Estimates for ideal, clean interfaces

We ran estimated r2SCAN+rVV10 on SrPd2(110) covered by ScB2(10-11) and found that its interface separation energy is 2.72 J/m2.

When ThIr5(10-10) covered by NiSi(001) is calculated with estimated r2SCAN+rVV10, the interface separation energy is 4.53 J/m2.

When Bi2O2Te(112) covered by Ag2ZnSiO4(010) is calculated with estimated r2SCAN+rVV10, the interface separation energy is 1.22 J/m2.

When CoGe2(201) covered by SrRuO3(100) is calculated with estimated r2SCAN+rVV10, the interface separation energy is 1.9 J/m2.

When Pm-3m PrCd(100) on Cmc21 Si2N2O(110) is calculated with estimated r2SCAN+rVV10 (remark: this method failed a lab check: work of separation), the interface separation energy is 2.56 J/m2.

When LiCl(100) covered by Ta2Ni(110) is calculated with estimated r2SCAN+rVV10 (remark: this method failed a lab check: work of separation), the interface separation energy is 0.88 J/m2.

We ran estimated r2SCAN+rVV10 on Hf(0001) covered by ScNi2(110) and found that its interface separation energy is 4.36 J/m2.

When FeSn(20-21) covered by Nb3Si(100) is calculated with estimated r2SCAN+rVV10, the interface separation energy is 2.9 J/m2.

We ran estimated r2SCAN+rVV10 on Y5Si3(10-10) covered by hexagonal NbN(10-10) and found that its interface separation energy is 2.91 J/m2.

When Pt(100) covered by YAg(100) is calculated with estimated r2SCAN+rVV10, the interface separation energy is 5.38 J/m2.

We ran estimated r2SCAN+rVV10 on InGaAs2(100) [zincblende (110)] covered by Bi2Al4O9(100) and found that its interface separation energy is 0.82 J/m2.

When I-42d ZnCN2(110) on Fd-3m Ge(110) is calculated with estimated r2SCAN+rVV10, the interface separation energy is 0.78 J/m2.

We ran estimated r2SCAN+rVV10 on CuMnAs(001) covered by Y4C5(010) and found that its interface separation energy is 2.58 J/m2.

When Fm-3m BaF2(110) on R-3m NaHF2(11-20) is calculated with estimated r2SCAN+rVV10, the interface separation energy is 0.58 J/m2.

We ran estimated r2SCAN+rVV10 on Cd(0001) in contact with VC(110) (remark: this method has passed no lab check, and failed one on pairs that react) and found that its work of interfacial separation per unit area is 2.07 J/m2.

When ScAlCO(01-12) covered by LiPd(10-11) is calculated with estimated r2SCAN+rVV10 (remark: this method failed a lab check: work of separation), the interface separation energy is 1.55 J/m2.

When Rb2O(100) covered by BaHCl(001) is calculated with estimated r2SCAN+rVV10, the interface separation energy is 0.2 J/m2.

When Pm-3m MgAg(100) on R-3m Ba2PCl(10-14) is calculated with estimated r2SCAN+rVV10 (remark: this method failed a lab check: work of separation), the interface separation energy is 0.88 J/m2.

When Cu2ZnGeTe4(100) covered by monoclinic Ga2O3(100) is calculated with estimated r2SCAN+rVV10, the interface separation energy is 0.23 J/m2.

When HfTe2(0001) covered by Co2FeSi(111) is calculated with estimated r2SCAN+rVV10, the interface separation energy is 1.75 J/m2.

We ran estimated r2SCAN+rVV10 on P63/mmc Be(10-10) on P21/m Ir4Si5(001) and found that its interface separation energy is 3.41 J/m2.

We ran estimated r2SCAN+rVV10 on Fm-3m Pt(100) on Pa-3 MgTe2(100) (remark: this method failed a lab check: work of separation) and found that its interface separation energy is 2.38 J/m2.

We ran estimated r2SCAN+rVV10 on Ga2AsP(100) [zincblende (110)] covered by CaPtF6(01-12) and found that its interface separation energy is 0.64 J/m2.

When I4/mmm NbPd3(001) on I-42d CuGaSe2(101) is calculated with estimated r2SCAN+rVV10 (remark: this method failed a lab check: work of separation), the interface separation energy is 2.19 J/m2.

When TaN(10-10) [P-6m2] covered by TiRu(110) is calculated with estimated r2SCAN+rVV10, the interface separation energy is 3.64 J/m2.

When KN3(112) covered by LiCoO2(10-14) is calculated with estimated r2SCAN+rVV10, the interface separation energy is 0.83 J/m2.

When Os(0001) covered by Sm(0001) is calculated with estimated r2SCAN+rVV10, the interface separation energy is 3.91 J/m2.

When Pt2Si(101) covered by MnIr(101) is calculated with estimated r2SCAN+rVV10, the interface separation energy is 3.26 J/m2.

When monoclinic ZrO2(110) covered by HoTl(111) is calculated with estimated r2SCAN+rVV10 (remark: this method failed a lab check: work of separation), the interface separation energy is 1.84 J/m2.

We ran estimated r2SCAN+rVV10 on SrGa4(103) covered by Mo(100) and found that its interface separation energy is 3.16 J/m2.

We ran estimated r2SCAN+rVV10 on Ba2NF(10-14) covered by ThN(100) (remark: this method failed a lab check: work of separation) and found that its interface separation energy is 1.04 J/m2.

When AlB2(10-11) covered by ScGe2(010) is calculated with estimated r2SCAN+rVV10, the interface separation energy is 2.22 J/m2.